# Predictions of a model fitted to DFT (not calculations)

ML-HSE06 hybrid DFT run on SnZrTe4 (No. 10) finished: estimated band gap = 0.00 eV